These calculated values have been blurred a little, so none is exact

{"compound": "rock-salt MgO", "system": "H_i defect in the first coordination shell of the V_Mg defect", "method": "approximate HSE06", "fixed-charge binding energy (q = -3) [eV]": -0.58}
{"compound": "sapphire (Al2O3)", "system": "O atom at an interstitial site beside interstitial H", "method": "approximate HSE06", "remark": "the host may rearrange around H_i–O_i(-3)", "fixed-charge binding energy for H_i(-1) + O_i(-2) → H_i–O_i(-3) [eV]": 0.17}
{"compound": "β-Si3N4", "system": "one O atom in an interstitial position directly beside B occupying one Si site", "method": "approximate HSE06", "remark": "B_Si–O_i can rearrange into a lower defect", "complex binding energy, B_Si(-1) + O_i(0) → B_Si–O_i(-1) [eV]": 0.42}
{"compound": "sinoite (Si2N2O)", "system": "V_N defect adjacent to C occupying one N site", "method": "approximate HSE06", "remark": "C_N–v_N(+1) can rearrange into a lower defect; C_N–v_N can rearrange into a lower defect; v_N can rearrange into a lower defect", "energy lowering upon pairing, C_N(0) + v_N(+1) → C_N–v_N(+1) [eV]": 0.35}